Task: estimate the ML-r2SCAN meta-GGA result for C5 V1 Zr4 (space group No. 139).
Answer: bulk resistivity at room temperature 50 μΩ-cm

Task: estimate the ML-DFT (PBEsol) result for Ag2 Ga4 Ta1 V1 (space group No. 74).
Answer: bulk resistivity at room temperature 42.3 μΩ-cm

Q: What does ML-DFT (PBEsol) give for Al5 Gd3 Ni3 Sc12 Ti3 (space group No. 63)?
A: The bulk resistivity at room temperature is 190 μΩ-cm.

Q: What does ML-r2SCAN meta-GGA give for Hf3 Nb1 Zn2 (space group No. 44)?
A: The bulk resistivity at room temperature is 63 μΩ-cm.

Q: What does ML-r2SCAN meta-GGA give for Fe4 Ni3 Rh6 Ta2 (space group No. 201)?
A: The bulk resistivity at room temperature is 33.0 μΩ-cm.

Task: estimate the ML-DFT (PBEsol) result for Al1 C1 Fe2 Hf4 (space group No. 166).
Answer: bulk resistivity at room temperature 77 μΩ-cm

Task: estimate the ML-r2SCAN meta-GGA result for Cu1 Ge2 Sc2 (space group No. 47).
Answer: bulk resistivity at room temperature 33.9 μΩ-cm

Task: estimate the ML-DFT (PBEsol) result for Au1 Hf1 La5 Zr3 (space group No. 47).
Answer: bulk resistivity at room temperature 106 μΩ-cm

Q: What does ML-PBEsol + SOC give for WIr (space group Pmma)?
A: The bulk resistivity at room temperature is 12.5 μΩ-cm.

Q: What does ML-r2SCAN meta-GGA give for diniobium carbide (space group No. 58)?
A: The bulk resistivity at room temperature is 31.0 μΩ-cm.

Task: estimate the ML-r2SCAN meta-GGA result for Ba1 Ni2 Sb2 (space group No. 26).
Answer: bulk resistivity at room temperature 44.7 μΩ-cm

Task: estimate the ML-r2SCAN meta-GGA result for Cu2 Li1 Mg2 (space group No. 139).
Answer: bulk resistivity at room temperature 5.3 μΩ-cm

Q: What does ML-r2SCAN meta-GGA give for Al4 Ni3 Rh1 (space group No. 123)?
A: The bulk resistivity at room temperature is 8.3 μΩ-cm.

Q: What does ML-r2SCAN meta-GGA give for Mn1 P1 Rh1 (space group No. 129)?
A: The bulk resistivity at room temperature is 68 μΩ-cm.

Task: estimate the ML-r2SCAN meta-GGA result for Al3 Ga1 Ni12 Pt12 V4 (space group No. 139).
Answer: bulk resistivity at room temperature 24.8 μΩ-cm

Q: What does ML-r2SCAN meta-GGA give for Cu3 Mg1 (space group No. 221)?
A: The bulk resistivity at room temperature is 3.25 μΩ-cm.

Q: What does ML-DFT (PBEsol) give for Ca4 Ni15 Sn2 V3 (space group No. 229)?
A: The bulk resistivity at room temperature is 78 μΩ-cm.

Task: estimate the ML-r2SCAN meta-GGA result for Co2 Ga4 Tc1 (space group No. 123).
Answer: bulk resistivity at room temperature 16.7 μΩ-cm

Task: estimate the ML-r2SCAN meta-GGA result for Al8 Au5 Ca4 Sr15 (space group No. 99).
Answer: bulk resistivity at room temperature 89 μΩ-cm

Task: estimate the ML-r2SCAN meta-GGA result for Ag1 Er1 Sn1 (space group No. 186).
Answer: bulk resistivity at room temperature 27.6 μΩ-cm

Q: What does ML-DFT (PBEsol) give for Ga2 In1 Te4 (space group No. 111)?
A: The bulk resistivity at room temperature is 60 μΩ-cm.

Task: estimate the ML-DFT (PBEsol) result for Ti12As9P3H4C4 (space group No. 81).
Answer: bulk resistivity at room temperature 35.9 μΩ-cm

Task: estimate the ML-PBEsol + SOC result for Bi2 Pd1 Rh1 (space group No. 164).
Answer: bulk resistivity at room temperature 17.4 μΩ-cm

Q: What does ML-DFT (PBEsol) give for Sr6Sb2ON (space group Fm-3m)?
A: The bulk resistivity at room temperature is 41.6 μΩ-cm.